Estimated by a model fitted to DFT

ML-estimated r2SCAN+rVV10 gives hexagonal BaAgP (10-10) covered by cubic TiRu (110) (remark: this method failed a lab check: work of separation) a work of interfacial separation of 1.84 J m⁻².

ML-estimated r2SCAN+rVV10 predicts that trigonal ZrSe2 (0001) covered by orthorhombic Si2N2O (010) has a work of interfacial separation of 0.33 J m⁻².

ML-estimated r2SCAN+rVV10 gives trigonal SrSb2O6 (10-11) covered by tetragonal Ga2Te5 (100) a work of interfacial separation of 0.38 J m⁻².

ML-estimated r2SCAN+rVV10 predicts that Mo2N (100) with a Sr (001) overlayer (remark: this method has passed no lab check, and failed one on pairs that react) has a work of separation (WoS) of 1.5 J m⁻².

ML-estimated r2SCAN+rVV10 predicts that tetragonal TaRu (110) covered by face-centered cubic Au (100) has a work of interfacial separation of 3.83 J m⁻².

ML-estimated r2SCAN+rVV10 gives cubic YMg (100) covered by hexagonal Ru (10-10) a work of interfacial separation of 3.83 J m⁻².

ML-estimated r2SCAN+rVV10 predicts that tetragonal Bi2O2Te (103) covered by orthorhombic V3B4 (110) (remark: this method failed a lab check: work of separation) has a work of interfacial separation of 1.9 J m⁻².

ML-estimated r2SCAN+rVV10 predicts that cubic BaF2 (110) covered by monoclinic NbTe2 (20-1) (remark: this method failed a lab check: work of separation) has a work of interfacial separation of 0.26 J m⁻².

ML-estimated r2SCAN+rVV10 predicts that orthorhombic AlInN2 (010) [wurtzite (10-10)] covered by cubic VN (100) (remark: this method failed a lab check: work of separation) has a work of interfacial separation of 1.73 J m⁻².

ML-estimated r2SCAN+rVV10 predicts that hexagonal Hf (0001) covered by cubic ZrRu (100) has a work of interfacial separation of 5.43 J m⁻².

ML-estimated r2SCAN+rVV10 predicts that trigonal Ta2C (10-10) covered by face-centered cubic Th (110) has a work of interfacial separation of 4.79 J m⁻².

ML-estimated r2SCAN+rVV10 gives zircon-type NbBO4 (110) covered by tetragonal CoPt (101) (remark: this method failed a lab check: work of separation) a work of interfacial separation of 1.39 J m⁻².

ML-estimated r2SCAN+rVV10 predicts that N-terminated Ti3AlN (001) with a Ni (111) overlayer (remark: this method has passed no lab check, and failed one on pairs that react) has a work of separation (WoS) of 3.77 J m⁻².

ML-estimated r2SCAN+rVV10 predicts that orthorhombic SrCaGe (100) covered by cubic BaF2 (111) has a work of interfacial separation of 0.44 J m⁻².

ML-estimated r2SCAN+rVV10 predicts that hexagonal Hf5Ge3 (10-10) covered by D03 LaMg3 (100) has a work of interfacial separation of 2.35 J m⁻².

ML-estimated r2SCAN+rVV10 predicts that P-3m1 Sc2C(10-10) on Pnma Ca3SiO(110) (remark: this method failed a lab check: work of separation) has a work of interfacial separation of 1.23 J m⁻².

ML-estimated r2SCAN+rVV10 predicts that hexagonal Ta2GaC (0001) covered by α-Ti3AlC2 (0001) has a work of interfacial separation of 5.38 J m⁻².

ML-estimated r2SCAN+rVV10 gives orthorhombic YF3 (010) covered by trigonal Sc2C (01-11) (remark: this method failed a lab check: work of separation) a work of interfacial separation of 0.82 J m⁻².

ML-estimated r2SCAN+rVV10 predicts that trigonal La2O2Se (0001) covered by cubic ZrIr3 (111) (remark: this method failed a lab check: work of separation) has a work of interfacial separation of 1.5 J m⁻².

ML-estimated r2SCAN+rVV10 gives Ni(111) on SrMoO4(112) (scheelite structure) (remark: this method failed a lab check: a work of adhesion's change between two substrates) a work of separation (WoS) of 0.88 J m⁻².

ML-estimated r2SCAN+rVV10 predicts that rhombohedral RbHoS2 (0001) covered by B2 SmRh (110) (remark: this method failed a lab check: work of separation) has a work of interfacial separation of 0.56 J m⁻².

ML-estimated r2SCAN+rVV10 gives hexagonal WC (11-20) covered by face-centered cubic Pb (100) a work of interfacial separation of 2.12 J m⁻².

ML-estimated r2SCAN+rVV10 predicts that tetragonal Ba2OTe (001) covered by B1 NaH (100) has a work of interfacial separation of 0.26 J m⁻².

ML-estimated r2SCAN+rVV10 gives B2 PrCd (100) covered by orthorhombic ZrGe2 (021) a work of interfacial separation of 2.55 J m⁻².

ML-estimated r2SCAN+rVV10 gives hexagonal Zn (0001) covered by α-Ti2Se (110) a work of interfacial separation of 2.34 J m⁻².

ML-estimated r2SCAN+rVV10 predicts that B1 MgO (100) covered by trigonal TiSe2 (0001) (remark: this method failed a lab check: work of separation) has a work of interfacial separation of 0.5 J m⁻².

ML-estimated r2SCAN+rVV10 gives I4/mmm ZrAl3(101) on P21/c ZnAs2(010) (remark: this method failed a lab check: work of separation) a work of interfacial separation of 1.92 J m⁻².

ML-estimated r2SCAN+rVV10 predicts that bct In (110) covered by tetragonal NbPd3 (101) has a work of interfacial separation of 3.1 J m⁻².

ML-estimated r2SCAN+rVV10 gives trigonal IrGe4 (0001) covered by tetragonal CuAl2 (110) a work of interfacial separation of 2.3 J m⁻².

ML-estimated r2SCAN+rVV10 predicts that hexagonal PtSn (10-10) covered by 3C-Ag (100) has a work of interfacial separation of 1.63 J m⁻².

ML-estimated r2SCAN+rVV10 predicts that MoSi2-type OsAl2 (001) covered by tetragonal SnO2 (100) has a work of interfacial separation of 3.05 J m⁻².

ML-estimated r2SCAN+rVV10 gives NbB (111) with an Al (111) overlayer (remark: this method has passed no lab check, and failed one on pairs that react) a work of separation (WoS) of 3.26 J m⁻².